Output of a DFT surrogate for materials that may not exist (not simulated directly):

crystal; symmetry; functional; vibrational free energy (100 K) [meV/atom]
ZnInF6; R-3, No. 148; ML-r2SCAN meta-GGA; 41.7
HfSn2Se4; Pbam, No. 55; ML-r2SCAN+rVV10; 13.7
GaTa3N6; P1, No. 1; ML-r2SCAN meta-GGA; 71.6
Ru3B; Pnma; ML-r2SCAN meta-GGA; 45.5
In8Sb3As4P; I4/mcm, No. 140; ML-r2SCAN+rVV10; 12.9
Sr3LaMnCrO8; Amm2; ML-r2SCAN+U; 56.8
CuIn2RhTe4; I-42m, No. 121; ML-r2SCAN+rVV10; 12.9
CaN; P-62m, No. 189; ML-r2SCAN+rVV10; 59.0
NaLiAc2O2Te2; P4/nmm, No. 129; ML-r2SCAN+rVV10; 29.7
YCrFeMo2C2; C2/m, No. 12; ML-r2SCAN meta-GGA; 54.5
LiTa3Nb2Cd2O15; C2/c, No. 15; ML-r2SCAN meta-GGA; 63.8
Nb4Fe2Co3Bi3P2; P2_1, No. 4; ML-r2SCAN meta-GGA; 32.7
BaPdIrO6; P-31c, No. 163; ML-r2SCAN meta-GGA; 63.4
Si3N; P-4m2, No. 115; ML-r2SCAN meta-GGA; 73.3
YBi3Se3S3; R3m, No. 160; ML-r2SCAN+rVV10; 18.0
Lu3BiO6; P-1; ML-r2SCAN meta-GGA; 50.2
strontium disulfide (SrS2); I4/mcm, No. 140; ML-r2SCAN+rVV10; 31.1
Mn4Se3SO4; Cmcm; ML-r2SCAN+rVV10; 47.8
Th3Cu3Te7S2; P3m1; ML-r2SCAN+rVV10; 14.4
GeRhTe; P21/c; ML-r2SCAN meta-GGA; 27.9
Na3ScIn2S6; C2/m; ML-r2SCAN+rVV10; 31.3
FrKMnCl4; P21/m; ML-r2SCAN+U+rVV10; 13.6
silicon tetrahydride (SiH4); Fdd2, No. 43; ML-r2SCAN meta-GGA; 180.7
Pa3In2GaC2N4; C2/c, No. 15; ML-r2SCAN meta-GGA; 51.8